1. Ru(0001) on CaF2(110) (fluorite structure): ML-r²SCAN+rVV10 (remark: this method failed a lab check) work of separation 0.60 J/m²
2. N-terminated Ti$_{3}$AlN(111) with a CuAu(101) overlayer: ML-r²SCAN+rVV10 (remark: this method failed a lab check) work of separation 2.69 J/m²
3. HfC(001) with a Hf(0001) overlayer: ML-r²SCAN+rVV10 (remark: this method failed a lab check) work of separation 3.22 J/m²
4. TaSi$_{2}$(11$\bar{2}$1) with a Na(110) overlayer: ML-r²SCAN+rVV10 (remark: this method failed a lab check) work of separation 1.21 J/m²
5. LaAlO$_{3}$(11$\bar{2}$0) with a Pt(001) overlayer: ML-r²SCAN+rVV10 (remark: this method failed a lab check) work of separation 1.51 J/m²
6. Ti$_{2}$N(101) with a RuAl(110) overlayer: ML-r²SCAN+rVV10 (remark: this method failed a lab check) work of separation 3.50 J/m²
7. Mg(0001) on NbN(001) (rock salt structure): ML-r²SCAN+rVV10 (remark: this method failed a lab check) work of separation 1.33 J/m²
8. TiN(001) on WSi2(101) (molybdenum disilicide structure): ML-r²SCAN+rVV10 (remark: this method failed a lab check) work of separation 1.81 J/m²
9. Ni(111) on LaGaO3(120) (orthorhombic perovskite structure): ML-r²SCAN+rVV10 (remark: this method failed a lab check) work of separation 1.51 J/m²
10. tetragonal zirconia-type HfO$_{2}$(101) with a K(110) overlayer: ML-r²SCAN+rVV10 (remark: this method failed a lab check) work of separation 0.39 J/m²
11. RhSi(110) with an Y(0001) overlayer: ML-r²SCAN+rVV10 (remark: this method failed a lab check) work of separation 3.47 J/m²
12. ZrC(110) with a CuAu(101) overlayer: ML-r²SCAN+rVV10 (remark: this method failed a lab check) work of separation 3.08 J/m²
13. NiSi$_{2}$(111) with a K(110) overlayer: ML-r²SCAN+rVV10 (remark: this method failed a lab check) work of separation 1.21 J/m²
14. Pt(111) on BaO-ended BaTiO3(001) (cubic perovskite structure): ML-r²SCAN+rVV10 (remark: this method failed a lab check) work of separation 0.86 J/m²
15. Si-terminated Ti$_{3}$SiC$_{2}$(0001) with a TiN(001) overlayer: ML-r²SCAN+rVV10 (remark: this method failed a lab check) work of separation 1.82 J/m²
16. Sn(100) on LiYF4(112) (scheelite structure): ML-r²SCAN+rVV10 (remark: this method failed a lab check) work of separation 0.29 J/m²
17. Ni$_{2}$Si(210) with a Mo(110) overlayer: ML-r²SCAN+rVV10 (remark: this method failed a lab check) work of separation 4.59 J/m²
18. Ga(010) on Al-ended Ta2AlC(0001) (211 MAX structure): ML-r²SCAN+rVV10 (remark: this method failed a lab check) work of separation 2.35 J/m²
19. Mo$_{2}$N(100) with a Pd(111) overlayer: ML-r²SCAN+rVV10 (remark: this method failed a lab check) work of separation 3.75 J/m²
20. brookite-type TiO$_{2}$(001) with a Pt(001) overlayer: ML-r²SCAN+rVV10 (remark: this method failed a lab check) work of separation 1.30 J/m²
21. Si$_{2}$N$_{2}$O(110) with a Ga(010) overlayer: ML-r²SCAN+rVV10 (remark: this method failed a lab check) work of separation 1.47 J/m²
22. Pt3Sn(111) on Ti-ended TiB2(0001) (aluminium diboride structure): ML-r²SCAN+rVV10 (remark: this method failed a lab check) work of separation 5.15 J/m²
23. rutile-type SiO$_{2}$(110) with an Al(111) overlayer: ML-r²SCAN+rVV10 (remark: this method failed a lab check) work of separation 0.88 J/m²
24. MoO$_{2}$($\bar{1}$01) with a Rh(001) overlayer: ML-r²SCAN+rVV10 (remark: this method failed a lab check) work of separation 2.26 J/m²